ML estimates for materials that may not exist (not calculations).

Within ML-r²SCAN, amorphous SiO2/HfO2 with an oxide layer of 50% Mo and 50% Zr, at 10.9×10¹⁴ cations/cm² (remark: a learned potential made the glass; this method failed a lab check; the HfO2 is largely crystalline) is found to have a Vth shift of -0.177 V.
amorphous SiO2/HfO2 with a mixed-oxide dipole layer (75% Sc, 25% Gd) was studied in ML-r²SCAN (remark: a learned potential made the glass; this method failed a lab check; the HfO2 is largely crystalline), where its Vth shift equals -0.209 V.
a-SiO2/(Po,Sc)Ox/a-HfO2 (interlayer with Po:Sc = 50:50 and 10.9×10¹⁴ cations cm⁻²) was studied in ML-r²SCAN (remark: a learned potential made the glass; this method failed a lab check; the HfO2 is largely crystalline), where its Vth shift equals -0.685 V.
Within ML-r²SCAN, amorphous SiO2/HfO2 with an oxide layer of 75% Cs and 25% Ti (remark: a learned potential made the glass; this method failed a lab check; the HfO2 is largely crystalline) is found to have a Vth shift of -1.722 V.